Machine-learning estimates, not calculations

SiC, interstitial Ca atoms [+2], 4H; ML-estimated r2SCAN; migration enthalpy 2.22 eV